ML-HSE06 gives Ra$_2$CaUO$_6$ (#14) an electronic permittivity of 3.77.
ML-r2SCAN with HSE06 band edges predicts that substitutional Tl on the Mg site (Tl$_{Mg}$) in Ba$_2$MgSi$_2$O$_7$ (barium magnesium disilicate) (#113) (in the growth that favours it most) (remark: further charges may be stable) has a formation energy with Fermi level in mid gap of 0.85 eV.
ML-HSE06 with spin–orbit coupling predicts that the AlAs$_{0.3125}$P$_{0.6875}$/GaAs$_{0.4375}$P$_{0.5625}$ heterojunction on GaAs$_{0.5625}$Sb$_{0.4375}$(001) (remark: this method failed a lab check) has an electron barrier from the first layer into the second of 0.20 eV.
ML-RPBE gives the (12$\bar{2}$) facet of RbKCoO$_3$ (#11) an adsorption energy of H by RPBE of -1.19 eV.
ML-r2SCAN+rVV10 predicts that amorphous Mo65Si35 oxynitride with 53% N (remark: a learned potential made the glass) has a Young's modulus of 134 GPa.
ML-r2SCAN gives MgHf2O5 (Cmcm) an energy of formation of -3.58 eV per atom.
ML-r2SCAN predicts that Sc$_2$Cu$_2$BiSe$_2$ (#25) has an estimated band gap of 0.00 eV.
ML-r2SCAN gives the (312) surface of BaIn4O7 (C2/c) a surface energy of 0.88 J/m².
ML-r2SCAN+rVV10 with HSE06 band edges predicts that a Na$_2$Te(111)/B$_6$O(0001) junction, lattice match 2 has a valence offset (film less substrate) of 0.93 eV.
ML-r2SCAN, quasi-harmonic to first order predicts that La2AlCu3O6 (Pmn21) has a mean linear thermal expansion at 300 K by r2SCAN of 5.7 10⁻⁶/K.
ML-r2SCAN with HSE06's shift predicts that Bi-Si-La-Nb-O glass (cation ratio Bi:Si:La:Nb = 35:32:23:10) (remark: a learned potential made the glass; this method failed a lab check) has an estimated Tauc gap of 3.99 eV.
ML-r2SCAN+rVV10 gives Al$_2$CrGa$_2$Ag$_8$Mo (#51) a bulk modulus of 115 GPa.